| Compound | Symmetry | Theory | ρ [g cm⁻³] |
|---|---|---|---|
| Th7BS7O8 | P-1 | ML-r²SCAN+rVV10 | 8.0 |